Crystal  Space group  Method  Remark  Result
film of ScPt on AlN(000-1)  -  ML-r2SCAN  -  interface energy 1.61 J/m²
Ca6Sn3Bi3Ir3Pt2  I-43m  ML-r²SCAN+rVV10  -  shear modulus 35.9 GPa
Hf-terminated SrHfO$_{3}$(101) with a Bi(0001) overlayer  -  ML-r²SCAN+rVV10 with HSE06 band edges  -  electron barrier 3.20 eV
Cu(100) (Fm-3m)/Nb$_{2}$Se$_{3}$(10-1) (P2$_{1}$/m)  -  ML-r²SCAN+rVV10  this method failed a lab check  work of separation 1.24 J/m²